Wherever a method is named below, the value is a machine-learned estimate of what it would give, not a calculation or measurement. Some random noise has been added.

This section concerns the 1NN complex of N occupying one As site with a single La atom replacing B in zinc-blende BAs, whose binding energy (drop in energy from two distant neutral defects to one neutral pair) in surrogate HSE06 is 2.91 eV.
Here the bulk-to-interface transfer energy (dopant energy at the best interface site minus that in the semiconductor) for NbB on Ge(111) with the B_i defect at the interface (remark: an idealized interface) is given by surrogate r2SCAN as -3.7 eV.
The surrogate HSE06 prediction for the neutral-state binding energy of the Cd-on-Ge substitution as a nearest neighbour of H on the Si sublattice in SiGe is 2.01 eV.
The entry for CuPd(110) on X1 oxyorthosilicate-type La2SiO5(-101) with O impurities at 1.4e15 cm⁻² where the two meet (remark: this method failed a lab check: a work of adhesion's change between two substrates) records the surrogate r2SCAN+rVV10 interfacial work of separation as about 1.30 J/m².
Property: neutral-state binding energy; system: one Se atom in place of a host O atom and Fe at a site normally held by Ga in adjacent positions in the Ga2O3 (C2/m) lattice; surrogate HSE06 value: about -0.1 eV.
Surrogate r2SCAN | Zn at a site normally held by Ge located at the Ge(110)/Er3Si5 boundary (remark: an idealized interface) | interfacial segregation energy | about -1.2 eV
What does surrogate r2SCAN give for the segregation energy per atom (most stable interface position minus a position inside the semiconductor) of S occupying one Si site at the plane of contact between Mo3Ga and Si(110) (remark: an idealized interface)? -3.0 eV.
The surrogate HSE06 neutral-pair binding energy for a complex of Na at an interstitial site and a substitutional Fe atom at nearest-neighbour separation in silicon is 1.58 eV.
For reference, the surrogate HSE06 neutral complex binding energy for the nearest-neighbour pair of substitutional Mn on the Ge site and Co occupying one Ge site in germanium is about 1.5 eV.
For Be on a host lattice site and the Al-on-Si substitution in adjacent positions in the silicon lattice, the surrogate HSE06 complex binding energy (sum of the two neutral formation energies minus that of the neutral pair) is 0.2 eV.
In the surrogate HSE06 description of a single Ti atom replacing Ge paired with one Cu atom in an interstitial position at nearest-neighbour distance in Ge (remark: all defects neutral), the defect-defect binding energy is 1.0 eV.
Surrogate HSE06 predicts the pair binding energy (neutral charge states, negative if unbound) for the first-neighbour pair formed by the Co adatom and Ni at a site normally held by W in monolayer WS2 to be 3.1 eV.
Applied to the Mo_i defect sitting between the Cu3Se2 (relaxed from COD 9009856) film and the Si(110) surface (remark: an idealized interface), surrogate r2SCAN gives the dopant segregation energy as -2.39 eV.
The surrogate r2SCAN prediction for the work of separation (relaxed, with the impurity staying on whichever surface gives the lower energy) of the Re(0001)-on-VB(111) (CrB structure) interface carrying 2/3 ML of C (remark: not checked against measurements) is 4.06 J/m².
